Rough figures, taken from calculations and perturbed at random

Calculations on a complex of a H_i interstitial and an extra, interstitial oxygen atom in 4H-SiC (space group P63mc) with approximate HSE06 yield a transition level above valence band (+1/-1) of 2.56 eV.